A fitted model's guesses (not first-principles results)

Compound & Space group & System & Theory & Remark & Result \\
\hline
LaZn$_5$/AlN(0001) Schottky contact & - & - & ML-r2SCAN with HSE06 band edges & this method failed a lab check & barrier height Φ$_{Bn}$ 2.2 eV \\
rhombohedral Ga-Ni-Ca compound GaNi$_{15}$Ca$_4$ & R$\bar{3}$m, rhombohedral & - & ML-r²SCAN & - & predicted E$_{gap}$ 0.0 eV \\
monoclinic As2 In5 Ir1 O18 Zn4 & C2/m, monoclinic & - & ML-r²SCAN & - & E$_f$ -1.5 eV atom⁻¹ \\
rhombohedral titanium niobium nitride (Ti$_3$NbN$_4$) & R$\bar{3}$m, rhombohedral & (10$\bar{1}$4)-oriented surface & ML-GGA-PBEsol & - & work function φ 3.0 eV \\